Please note that all values here are machine-learned estimates of the indicated method's results, not actual calculations or measurements. Some random noise has been added.

This section concerns Y(0001) in contact with YF3(010) (β-YF3 structure) across an interface containing S at a coverage of 1.20 ML (remark: this method failed a lab check: a work of adhesion's change between two substrates), whose interfacial work of separation (both surfaces relaxed, impurity retained by the one that binds it more strongly) in surrogate r2SCAN+rVV10 is 0.4 J/m2.
Here the impurity-modified work of separation for β-YF3-type YF3(001) covered first with an amount of N equivalent to 0.50 ML and then with Os(0001) (remark: not checked against measurements) is given by surrogate r2SCAN as 0.4 J/m2.
The relaxed film-substrate work of separation that surrogate r2SCAN+rVV10 assigns to calcium hexaboride-type LaB6(111) coated with Al(111), with a sheet density of 1.0e15 S atoms per cm² at the boundary (remark: this method has passed no lab check, and failed one on pairs that react) is about 0.6 J/m2.
The short answer is that the surrogate r2SCAN relaxed work of adhesion for the Au(111)/B-ended CuAl2-type W2B(001) stack with C at a dose of 7.6e14 cm^-2 between the layers (remark: not checked against measurements) is 0.8 J/m2.
Applied to Nb(110)/anti-CdI2-type Ta2C(01-11) with 0.83 ML of O between film and substrate (remark: not checked against measurements), surrogate r2SCAN gives the separation energy per unit area (after relaxation, impurity kept on the side that minimizes the energy) as 2.28 J/m2.
For a system consisting of the Ir(001)/TiO2-ended cubic perovskite-type BaTiO3(001) interface after the addition of 1.4e15 H atoms per square centimetre (remark: not checked against measurements), the surrogate r2SCAN separation energy per unit area (after relaxation, impurity kept on the side that minimizes the energy) is 0.24 J/m².
The relaxed interfacial work of separation for a layer of Ir(111) on a substrate of HfO2(111) (baddeleyite structure) with 8.2 Ti atoms per square nanometre sandwiched between them (remark: not checked against measurements), according to surrogate r2SCAN, is 2.2 J/m2.
In the surrogate r2SCAN description of a film of Zn(0001) on CrB-type NbB(111) with B at 3/4 monolayer coverage at the interface (remark: not checked against measurements), the work of separation after relaxation is about 1.9 J/m2.
Density functional theory with surrogate r2SCAN puts the relaxed separation work (lower of the values for leaving the impurity on the film or on the substrate) for Co(0001) in contact with TiO2-ended SrTiO3(001) (cubic perovskite structure) across an interface containing a sheet density of 1.1e15 H atoms per cm² (remark: not checked against measurements) at about 0.2 J/m2.
This section concerns Bi(0001)/ZrO2(-111) (baddeleyite structure) with 1.43 ML of F between film and substrate (remark: this method failed a lab check: a work of adhesion's change between two substrates), whose relaxed work of separation in surrogate r2SCAN+rVV10 is 1.1 J/m2.
The short answer is that the surrogate r2SCAN relaxed interfacial work of separation for the Au(111)/BaO(001) (rock salt structure) interface after the addition of an amount of Cl equivalent to 1/4 ML (remark: not checked against measurements) is about 0.28 J/m².
The surrogate r2SCAN+rVV10 work of separation (relaxed, with the impurity staying on whichever surface gives the lower energy) for the Ga(010)/molybdenum disilicide-type WSi2(001) junction incorporating 1.3e15 atoms/cm² of Zr (remark: this method has passed no lab check, and failed one on pairs that react) is about 3.7 J/m2.
For the CuZn(110)/Zr-ended 211 MAX-type Zr2SnC(0001) stack with an amount of Zr equivalent to 0.56 ML between the layers (remark: this method has passed no lab check, and failed one on pairs that react), we find the surrogate r2SCAN+rVV10 work of adhesion (energy per area to part the interface into relaxed surfaces, leaving the impurity where the energy is lower) to be 3.6 J/m2.
The relaxed separation energy per unit area obtained with surrogate r2SCAN+rVV10 for Sn(100) bonded to B-ended aluminium diboride-type ZrB2(0001) with F at 0.58 monolayer coverage in between (remark: this method has passed no lab check, and failed one on pairs that react) is 1.78 J/m².
For the relaxed film-substrate work of separation for B-ended TiB2(0001) (aluminium diboride structure) coated with Li(110), with 12.6 atoms of B per square nanometre at the boundary (remark: not checked against measurements), the surrogate r2SCAN value is 2.4 J/m².
We report the surrogate r2SCAN+rVV10 work of separation after relaxation for an interface holding 1.2e15 atoms/cm² of Cl between Cu(111) and MgF2(110) (rutile structure) (remark: this method failed a lab check: a work of adhesion's change between two substrates) as about 0.6 J/m2.
